Within ML-r²SCAN+rVV10, ZrTlInBr5Cl in P-1, triclinic (at 300 K) is found to have a median speed of heat-carrying phonons of 1.119 km s⁻¹.
Within ML-r²SCAN+rVV10 and r²SCAN, PAs2 in C2/m is found to have a wavenumber of the highest-lying longitudinal polar phonon of 397 cm-1.
Hf2MnBa in P4/mmm, tetragonal was studied in ML-DFT-r2SCAN, where its Im ε_inter at ħω = 3 eV equals 12.2.
Within ML-DFT-r2SCAN, RhLa2 in Cmce, orthorhombic (remark: probably metallic, and in good metals electrons carry most of the heat) is found to have a minimum lattice thermal conductivity of 0.312 W/m·K.
Within ML-DFT-r2SCAN, Zr5In4 in P63/mcm is found to have a reflectivity (650 nm) of 52.4 %.
Within ML-DFT-r2SCAN, MgInGaS4 in I-4, tetragonal is found to have an average ħω_LO of 38.2 meV.
Within ML-HSE06 + SOC, the GaP/In0.25Ga0.75As0.3125P0.6875 interface, coherently strained to (110)-oriented GaP is found to have a predicted bandgap of the second layer of 1.47 eV.
Zn2(LaO3)(OH) in P21/c was studied in ML-DFT-r2SCAN, where its elastic stiffness C66 equals 35.9 GPa.